To the reader: each result here is what a machine-learned model estimates the named functional would give, not a calculation or measurement. Some random noise has been added.

According to estimated HSE06, the neutral complex binding energy for an extra Zr atom between lattice sites adjacent to one C atom in an interstitial position in Si (Fd-3m) equals 1.86 eV.
System: one N atom in an interstitial position at the amorphous Ta0.9Nb0.1O2.5/Si(001) interface (remark: an idealized interface; a learned potential made the glass); functional: estimated r2SCAN; interface segregation energy (lowest-energy interface site minus semiconductor bulk site): about -0.3 eV.
For interstitial Al at the interface of WGe2 on Si(111) (remark: an idealized interface), estimated r2SCAN gives the best-site segregation energy (interface minus semiconductor interior) as -2.4 eV.
We consider the Au_N substitutional defect and the F_i defect on neighbouring sites in orthorhombic Si2N2O, for which the estimated HSE06 pair binding strength (energy by which the neutral pair lies below its separate neutral constituents) is 3.0 eV.
Here the interface segregation energy (lowest-energy interface site minus semiconductor bulk site) for the VNi2/Ge(001) heterointerface hosting interstitial Zn (remark: an idealized interface) is given by estimated r2SCAN as -1.5 eV.
Estimated r2SCAN predicts the best-site segregation energy for the ScB2 (relaxed from COD 1510831)/Si(001) heterointerface hosting Te occupying one Si site (remark: an idealized interface) to be -2.6 eV.
Estimated r2SCAN dopant segregation energy (best interface site relative to the semiconductor interior, negative if the interface is preferred) for an extra Zn atom between lattice sites at the plane of contact between Sr and Si(111) (remark: an idealized interface): -2.8 eV.
For the nearest-neighbour configuration of a single F interstitial and substitutional Be on the Si site in SiGe, estimated HSE06 gives the pair binding energy (neutral charge states, negative if unbound) as about 1.51 eV.
The estimated r2SCAN result for the segregation energy per atom (most stable interface position minus a position inside the semiconductor) of substitutional Se at the buried interface of amorphous Al0.6Ti0.4O1.7-covered Si(001) (remark: an idealized interface; a learned potential made the glass) is about -0.68 eV.
In this work, the interfacial work of separation for the Pt3Sn(111)-on-Pd-ended PdCoO2(0001) (delafossite structure) interface carrying 0.58 ML of Mn (remark: this method has passed no lab check, and failed one on pairs that react) at the estimated r2SCAN+rVV10 level is about 4.4 J/m2.
The estimated r2SCAN+rVV10 work of separation (relaxed, with the impurity staying on whichever surface gives the lower energy) for an interface holding an amount of S equivalent to 0.58 ML between Cr(110) and N-ended ε-TaN-type TaN(11-21) (remark: this method has passed no lab check, and failed one on pairs that react) is 1.26 J/m².
Within estimated r2SCAN, the bulk-to-interface transfer energy (dopant energy at the best interface site minus that in the semiconductor) for S substituting for Si at the boundary between Si(110) and a film of Sr5Ge3 (relaxed from COD 8101451) (remark: an idealized interface) comes to -4.15 eV.
With the estimated HSE06 functional, the pair dissociation energy (energy needed to split the neutral pair into isolated neutral defects) for SnO with the O vacancy sitting right next to the Ta-on-Sn substitution works out to -0.4 eV.
For the defect-pair binding energy of Sc on a host lattice site and the Sn_Si substitutional defect on neighbouring sites in silicon (remark: all defects neutral), estimated HSE06 yields 0.71 eV.
What does estimated r2SCAN give for the relaxed separation energy per unit area of the TiN(001)/TaN-ended Ta2N(11-21) (ε-Fe2N structure) junction incorporating an amount of H equivalent to 0.58 ML (remark: not checked against measurements)? 0.6 J/m2.
Note that the estimated r2SCAN work of separation (relaxed, with the impurity staying on whichever surface gives the lower energy) for Ta(110) in contact with anti-rutile-type Ti2N(111) across an interface containing F impurities at 1.2e15 cm⁻² (remark: not checked against measurements) is about 0.7 J/m2.
System: Se occupying one Ge site and substitutional Ga on the Ge site on neighbouring sites in Ge (Fd-3m); functional: estimated HSE06; pair stabilization energy (energy saved by combining two neutral defects into a neutral complex): 1.9 eV.
For a system consisting of a complex of substitutional Br on the Ge site and O at a site normally held by Si at nearest-neighbour separation in SiGe (F-43m), the estimated HSE06 neutral-pair binding energy (positive when the pair is more stable than its separate neutral parts) is 2.90 eV.
